Values estimated by a neural network for real and hypothetical materials.

ML-r2SCAN+rVV10 run on P42/mnm V8N(100) on Fm-3m Al(100) (remark: this method failed a lab check) finished: work of interfacial separation = 4.12 J/m^2
ML-r2SCAN with HSE06 band edges run on PdS in P42/m, Br on S's site, in the growth that favours it most (remark: further charges may be stable) finished: formation energy for E_F in the middle of the band gap = 0.59 eV
ML-DFT (r2SCAN) run on NaTa2AgGe2O10 in Pmn21 finished: formation energy from the elements = -2.27 eV per atom
ML-r2SCAN+rVV10 run on C3PN3F8 in C2/c, (010) surface finished: γ_surf = 0.12 J/m^2